| crystal | symmetry | functional | remark | ω$_{max}$(Γ) [cm^-1] |
|---|---|---|---|---|
| α-Zr$_{5}$Si$_{4}$ | - | ML-DFT (r2SCAN) | without LO-TO splitting | 412 |
| Ti$_{3}$Ga$_{4}$Pd$_{3}$O$_{2}$F$_{26}$ | P$\bar{3}$1m | ML-DFT (r2SCAN) | without LO-TO splitting | 760 |
| Cs$_{2}$KPuO$_{5}$ | P$\bar{6}$m2 | ML-DFT (r2SCAN) | without LO-TO splitting | 720 |
| SnVS3 | Pnma | ML-r2SCAN+rVV10 | without LO-TO splitting | 375 |
| Cu$_{2}$Zn$_{2}$O$_{3}$ | R$\bar{3}$m | ML-DFT (r2SCAN) | without LO-TO splitting | 680 |
| VH$_{6}$N$_{2}$ | P2$_{1}$/c | ML-r2SCAN+rVV10 | without LO-TO splitting | 3480 |
| Ba$_{2}$SnSe$_{3}$C$_{2}$ | Pnma | ML-r2SCAN+rVV10 | without LO-TO splitting | 1628 |
| RaNaP3O9 | P212121 | ML-DFT (r2SCAN) | without LO-TO splitting | 1307 |
| tetragonal lithium ytterbium fluoride | - | ML-DFT (r2SCAN) | without LO-TO splitting | 512 |
| K$_{2}$Au(IO$_{3}$)$_{5}$ | P$\bar{1}$ | ML-DFT (r2SCAN) | without LO-TO splitting | 840 |
| AlSnPO6 | P312 | ML-DFT (r2SCAN) | without LO-TO splitting | 859 |
| Y$_{2}$Mn$_{2}$GaMo$_{4}$W$_{4}$ | P6$_{3}$mc | ML-DFT (r2SCAN) | without LO-TO splitting | 316 |
| Ca$_{2}$LaGa$_{3}$HfGe$_{2}$O$_{14}$ | C2 | ML-hybrid DFT (HSE06) | without LO-TO splitting | 848 |
| TaCrC | C2/m | ML-DFT (r2SCAN) | without LO-TO splitting | 754 |
| BaLaAgSeS$_{2}$ | Cmcm | ML-r2SCAN+rVV10 | without LO-TO splitting | 252 |
| Sn6GeO8 | P63mc | ML-DFT (r2SCAN) | without LO-TO splitting | 727 |
| Y3InO6 | P21/c | ML-DFT (r2SCAN) | without LO-TO splitting | 630 |
| YCr$_{3}$(InO$_{3}$)$_{4}$ | R32 | ML-r2SCAN+U | without LO-TO splitting | 687 |
| PbVO$_{4}$ | Aem2 | ML-DFT (r2SCAN) | without LO-TO splitting | 898 |
| C$_{6}$H$_{8}$O$_{4}$ | P$\bar{3}$m1 | ML-r2SCAN+rVV10 | without LO-TO splitting | 3263 |
| AgTaWO$_{6}$ | R3 | ML-DFT (r2SCAN) | without LO-TO splitting | 989 |
| Mg$_{4}$ScInGa$_{4}$Pt$_{6}$ | Pmma | ML-DFT (r2SCAN) | without LO-TO splitting | 285 |
| RbDyAlCuSe$_{3}$S | Cc | ML-r2SCAN+rVV10 | without LO-TO splitting | 437 |
| Mg$_{3}$FeAs$_{3}$ | Pnma | ML-DFT (r2SCAN) | without LO-TO splitting | 309 |